crystal & symmetry & case & theory & remark & result \\
\hline
Cs$_4$CSeO$_6$ & P$\bar{1}$ & point defect $\mathrm{Se_{i}}$, Δμ at the growth limit of lowest defect ΔH$_f$ & ML-r²SCAN with HSE06 band edges & further charges may be stable & formation energy with Fermi level in mid gap 2.30 eV \\
Sr$_{12}$AlGaSbN & P4/mmm & - & ML-r2SCAN & - & plasma energy in r2SCAN 1.66 eV \\
BaCu$_2$PbS$_4$ & P3$_1$21 & point defect $\mathrm{Cu_{Ba}}$, Δμ at the growth limit of lowest defect ΔH$_f$ & ML-r²SCAN with HSE06 band edges & further charges may be stable & formation energy with Fermi level in mid gap 1.42 eV \\
I4/mmm TaNi2(001) on Fm-3m LiF(100) & - & - & ML-r²SCAN+rVV10 & this method failed a lab check & work of separation 0.45 J/m² \\
platinum & Fm$\bar{3}$m & single rhodium impurity atom & ML-r2SCAN & - & heat of solution from its element -0.20 eV \\
MnAg$_2$In$_3$(10$\bar{1}$0) surface & P3m1 & - & ML-r2SCAN & - & work function 4.21 eV \\
junction between GaSb and In$_{0.75}$Al$_{0.25}$P (substrate: InP(001)) & - & - & ML-HSE06 with spin–orbit coupling & this method failed a lab check & electron barrier from the first layer into the second -0.22 eV \\
junction between Al$_{0.5625}$Ga$_{0.4375}$N and In$_{0.125}$Al$_{0.875}$N (substrate: GaN(0001)) & - & - & ML-HSE06 with spin–orbit coupling & this method failed a lab check & electron barrier from the first layer into the second -0.04 eV \\
amorphous Sc49Si27Al20Mo4 oxide & - & - & an ML model of a learned potential & - & density 3.22 g/cm³ \\
junction between GaAs$_{0.5625}$Sb$_{0.4375}$ and Al$_{0.5625}$Ga$_{0.4375}$As (substrate: GaAs(001)) & - & - & ML-HSE06 with spin–orbit coupling & this method failed a lab check & electron barrier from the first layer into the second 0.16 eV \\
magnesium selenide & P6$_3$mc & point defect $\mathrm{Sc_{Mg}}$ & ML-r²SCAN with HSE06 band edges & further charges may be stable & transition level above valence band (+1/0) 3.11 eV \\
rhenium diboride(10$\bar{1}$1) surface & P6$_3$/mmc & - & ML-r²SCAN+rVV10 & - & surface energy 3.75 J/m² \\
C5F6Li4 & P-1 & - & ML-r²SCAN+rVV10 & - & bulk modulus 30.9 GPa \\
YTaO$_4$(010) covered by Sb(0001) & - & - & ML-r²SCAN+rVV10 & this method failed a lab check & work of separation 0.30 J/m² \\
La$_2$AgSe$_2$(10$\bar{1}$3) surface & P6$_3$/mmc & - & ML-r2SCAN & - & work function 2.88 eV \\
Cu3NbS4 (copper niobium sulfide) & P-43m & Tm incorporated on the Cu sublattice & ML-r²SCAN with HSE06 band edges & further charges may be stable; 4f levels left out & transition level above valence band (+1/0) 1.89 eV \\